Estimates for ideal, clean interfaces

ML-predicted r2SCAN+rVV10 predicts that ScPt(110) deposited on Bi(01-12) has a work of separation of 1.5 J m-2. ML-predicted r2SCAN+rVV10 gives GeS(100) deposited on CuAlTe2(001) a work of separation of 0.28 J m-2. ML-predicted r2SCAN+rVV10 predicts that Ag2F(01-11) deposited on Tl2O(0001) (remark: this method failed a lab check: work of separation) has a work of separation of 0.74 J m-2. ML-predicted r2SCAN+rVV10 gives YbHg(100) deposited on LaTe(100) a work of separation of 1.23 J m-2. ML-predicted r2SCAN+rVV10 predicts that R-3m TlBiTe2(0001) on Fm-3m CdF2(111) has a work of separation of 0.33 J m-2. ML-predicted r2SCAN+rVV10 gives ScAl3(100) deposited on ScAs(100) a work of separation of 1.35 J m-2. ML-predicted r2SCAN+rVV10 predicts that Pm-3m PrHg(100) on Fd-3m LaRh2(100) has a work of separation of 3.44 J m-2. ML-predicted r2SCAN+rVV10 gives LiGa(111) deposited on NiSi2(110) a work of separation of 1.26 J m-2. ML-predicted r2SCAN+rVV10 gives YInO3(10-10) deposited on ThOS(001) a work of separation of 0.78 J m-2. ML-predicted r2SCAN+rVV10 predicts that FeNi3(100) deposited on MgCu2(100) has a work of separation of 3.73 J m-2. ML-predicted r2SCAN+rVV10 predicts that WSi2(001) deposited on ScB12(100) has a work of separation of 3.29 J m-2. ML-predicted r2SCAN+rVV10 predicts that LiO(10-12) deposited on HgI2(001) has a work of separation of 0.39 J m-2. ML-predicted r2SCAN+rVV10 predicts that I4/mmm OsAl2(001) on P42/nmc ZrO2(101) has a work of separation of 1.9 J m-2. ML-predicted r2SCAN+rVV10 predicts that Ir2Si(001) deposited on ThN(100) has a work of separation of 3.13 J m-2. ML-predicted r2SCAN+rVV10 predicts that the ZrSi2(001)–Pb(111) interface (remark: this method has passed no lab check, and failed one on pairs that react) has a work of separation of 1.25 J m-2. ML-predicted r2SCAN+rVV10 predicts that SrMg(100) deposited on Mn3Ga(001) has a work of separation of 2.09 J m-2. ML-predicted r2SCAN+rVV10 gives orthorhombic SrZrO3(001) deposited on RbF(100) a work of separation of 0.67 J m-2. ML-predicted r2SCAN+rVV10 predicts that LaCuO3(10-14) deposited on ScGe2(021) has a work of separation of 2.89 J m-2. ML-predicted r2SCAN+rVV10 gives the BaO-terminated BaSnO3(001)–Ca(001) interface (remark: this method failed a lab check: a work of adhesion's change between two substrates) a work of separation of 0.97 J m-2. ML-predicted r2SCAN+rVV10 predicts that CuAl(001) deposited on ScRh3(100) has a work of separation of 5.52 J m-2. ML-predicted r2SCAN+rVV10 gives Ga(100) deposited on Zr(0001) a work of separation of 3.25 J m-2. ML-predicted r2SCAN+rVV10 gives Mo2C(111) deposited on MoSi2(001) a work of separation of 4.1 J m-2. ML-predicted r2SCAN+rVV10 predicts that RuS2(100) deposited on CaS(100) has a work of separation of 1.03 J m-2. ML-predicted r2SCAN+rVV10 gives Zn(0001) deposited on CaAg(001) a work of separation of 1.62 J m-2. ML-predicted r2SCAN+rVV10 predicts that NiAs(10-11) deposited on HoTl(100) has a work of separation of 3.46 J m-2. ML-predicted r2SCAN+rVV10 gives TaIr3(110) deposited on GaP(100) (remark: this method failed a lab check: work of separation) a work of separation of 3.75 J m-2. ML-predicted r2SCAN+rVV10 predicts that I4/mcm Mo2B(101) on P6/mmm ScB2(10-11) has a work of separation of 4.34 J m-2. ML-predicted r2SCAN+rVV10 gives P4/mmm TiAl(001) on Cmcm YGe3(010) a work of separation of 5.39 J m-2. ML-predicted r2SCAN+rVV10 predicts that SnO(001) deposited on LaOF(100) has a work of separation of 0.38 J m-2. ML-predicted r2SCAN+rVV10 predicts that Re(0001) deposited on YB2(11-20) has a work of separation of 3.78 J m-2. ML-predicted r2SCAN+rVV10 gives ScTe(10-13) deposited on LaGa2(10-11) a work of separation of 1.75 J m-2. ML-predicted r2SCAN+rVV10 predicts that F-43m SiC(111)B on R3m MoS2(0001) has a work of separation of 0.62 J m-2.